Crystal	Space group	Functional	Predicted electronic band gap [eV]
Ca4SiI4	C2/m	ML-r²SCAN+rVV10	0.74